We used a machine-learned model to estimate what the named method would give for every value below; these are not calculations or measurements. Some random noise has been added.

Our ML-estimated DFT-r2SCAN estimate of the interfacial segregation energy for a single sulfur interstitial at the buried interface of yttrium monotelluride-covered silicon(111) (remark: an idealized interface) is about -5.2 eV.
[ML-estimated DFT-HSE06] The binding energy (positive if they attract) (between neutral defects) for Bi on O's site next to interstitial Ag in cubic Sc2O3 (Ia-3) is 2.70 eV.
With the ML-estimated DFT-r2SCAN functional, the segregation energy (dopant energy at the best interface site minus that inside the semiconductor) for Pt<sub>2</sub>Ge on silicon(001) with substitutional indium at the interface (remark: an idealized interface) works out to about -2.2 eV.
If ML-estimated DFT-HSE06 is used for a Nb–Sc defect pair (Nb$_{\mathrm{Zn}}$–Sc$_{\mathrm{i}}$) in zinc-blende ZnS, the resulting binding energy (positive if they attract) (between neutral defects) is about 1.7 eV.
For the total cluster binding energy for a vacancy whose nearest neighbours include one N and three In in diamond-cubic Ge (Fd-3m) (remark: all defects neutral), the ML-estimated DFT-HSE06 value is 4.2 eV.
ML-estimated DFT-HSE06 puts the E<sub>bind</sub> (positive means attraction) for neutral pair from neutral constituents for the complex formed by an iron interstitial defect and a nickel-for-indium substitution (Fe<sub>i</sub>–Ni<sub>In</sub>) in InP at 1.3 eV.
For the aluminum-on-Ge substitution placed at the Sc<sub>5</sub>Si<sub>3</sub>-on-germanium(001) interface (remark: an idealized interface), ML-estimated DFT-r2SCAN gives the bulk-to-interface transfer energy (dopant energy at the best interface site minus that in the semiconductor) as -0.5 eV.
The ML-estimated r2SCAN+rVV10 result for the separation energy per unit area (after relaxation, impurity kept on the side that minimizes the energy) of titanium nitride (001) on hafnium monosilicide (111) with hydrogen at an areal density of 2.1 nm^-2 where the two meet (remark: this method has passed no lab check, and failed one on pairs that react) is 1.6 J/m².
For a system consisting of the Ca-C pair (Ca(La)–C(i)) in hexagonal lanthanum sesquioxide (P-3m1, No. 164), the ML-estimated DFT-HSE06 binding energy of the complex (neutral pair from neutral constituents, isolated defects minus complex) is 1.44 eV.
The work of separation (relaxed separated slabs minus the joined interface, per unit area, with the impurity on its preferred side) obtained with ML-estimated DFT-r2SCAN for the gallium(010)/rutile-structured titanium dioxide (110) interface after the addition of an amount of sulfur equivalent to 1.33 ML (remark: not checked against measurements) is 0.5 J/m².
The ML-estimated DFT-HSE06 pair binding energy for neutral pair from neutral constituents (energy released on pairing) for substitutional Ba next to a Pt interstitial defect in α-germanium is about 2.29 eV.
For a single niobium interstitial at the junction of vanadium digermanide (CrSi2 type) and SiGe(001) (remark: an idealized interface), we find the ML-estimated DFT-r2SCAN interface segregation energy to be -2.41 eV.
